* MgTe0.0625S0.9375/Ge on a (001) GaAs substrate: ML-HSE06 + SOC (remark: this method failed a lab check) barrier height for holes going from the first layer to the second layer -2.26 eV
* HfO2-Lu2O3-SiO2 glass (22 mol% Lu2O3 and 7.3 mol% SiO2, balance HfO2): ML-r²SCAN with HSE06's shift (remark: a learned potential made the glass; this method failed a lab check) predicted Tauc bandgap E_g 5.53 eV
* Te37As23Ge18Si16Se6 glass: ML-r²SCAN+D3 (remark: a learned potential made the glass) form. energy 0.04 eV/atom
* InGePS in P63mc, no. 186: ML-r2SCAN meta-GGA shear modulus of elasticity 17.3 GPa
* VAu2/CdTe(110) Schottky contact: ML-r2SCAN meta-GGA interfacial energy 0.69 J/m2
* ZnWO4 in I41/a, no. 88, migration of the zinc vacancy, ion charge: 2, path: the easiest: ML-HSE06 on a learned potential's paths migration energy 1.21 eV
* Tm6Fe3Pd2Pt in P4mm, (110) surface: an ML model of the study of adsorption in HSE06+D4 (starting from r²SCAN's structures) OH adsorption energy (HSE06+D4) -2.32 eV
* Sn3(P2O7)2 in Immm, no. 71: ML-r2SCAN meta-GGA m_h 3.5 mₑ
* CaSi4C4O in Pmm2, no. 25: ML-DFT (PBEsol) bulk modulus 172 GPa
* RhPb2/InP(110) Schottky contact: ML-r2SCAN meta-GGA interfacial energy 0.52 J/m2
* amorphous S62La38 oxide: ML-HSE06 hybrid DFT (remark: a learned potential made the glass) predicted electronic gap counting tail states 5.56 eV
* La5AuGa4(110) surface in P4/mmm, no. 123: ML-RPBE S adsorption energy (RPBE) -2.64 eV
* YOF in Pmc21, no. 26: ML-r2SCAN meta-GGA electronic contribution to the dielectric constant from r2SCAN 3.27
* Mn3Rh2(201) surface in Pnma, no. 62: ML-r2SCAN meta-GGA surface energy γ 1.99 J/m2
* Gd2HfS5 in Pnma, no. 62: ML-r2SCAN meta-GGA m_h 0.72 mₑ
* Na2HfSnO5 in Cmcm: ML-r²SCAN+rVV10 ΔE_f -2.55 eV/atom
* Ga4As3P in P-43m, no. 215, neutral vacancy on the arsenic sublattice, As-rich conditions: ML-r2SCAN meta-GGA E_form 3.91 eV
* BaBiScZrO6 in Fdd2, no. 43: ML-r2SCAN meta-GGA predicted bandgap energy 3.37 eV
* LiGaGeSiN4 in Pc, no. 7: ML-r2SCAN meta-GGA ΔE_f -0.83 eV/atom
* Cu in Fm-3m, no. 225, Pt as a dilute alloying solute: ML-r2SCAN meta-GGA dissolution energy from the elemental solute -0.59 eV
* Sr16Ni15IrO48 in P-1, no. 2: ML-r²SCAN+U electron effective mass 16.9 mₑ
* glassy Hf67Si23As10: ML-r²SCAN+rVV10 (remark: a learned potential made the glass) modulus of elasticity 138 GPa
* AlCrMoO6 in P42nm, at 300 K: ML-r²SCAN+U lattice thermal conductivity without isotope scattering 15.0 W/m-K
* Nb2Ni2AlBi in I-42d, no. 122, substitutional chromium impurity at the bismuth site: ML-HSE06 hybrid DFT (remark: further charges may be stable) ε(+/0) − E_v 0.01 eV
* Sr8Ru3N8 in C2/m, (010) surface: ML-r2SCAN meta-GGA work function φ 2.54 eV
* BaO-SiO2-TiO2 glass (32 mol% SiO2 and 18 mol% TiO2, balance BaO): ML-r²SCAN with HSE06's shift (remark: a learned potential made the glass; this method failed a lab check) predicted Tauc bandgap E_g 4.85 eV
* P2O5-Al2O3 glass (48 mol% Al2O3, balance P2O5): ML-r2SCAN meta-GGA (remark: a learned potential made the glass) static dielectric constant ε_0 4.96
* V2C(110) (ζ-Fe2N structure)/Ce(111) interface: ML-r²SCAN+rVV10 (remark: this method failed a lab check) ideal work of separation 3.52 J/m2
* Mn2CdGeTeS3 in Cm, no. 8: ML-r2SCAN meta-GGA static dielectric constant ε_0 11.8
* S85Si8Bi7 glass: ML-r²SCAN+D3 (remark: a learned potential made the glass) predicted bandgap energy with band tails omitted 2.11 eV
* Be31Nb2CdO37 in Pm-3, no. 200: ML-HSE06 hybrid DFT predicted bandgap energy 4.70 eV
* Nb44N38H18 glass (2.296 g/cc): ML-r²SCAN+rVV10 (remark: a learned potential made the glass) modulus of elasticity 194 GPa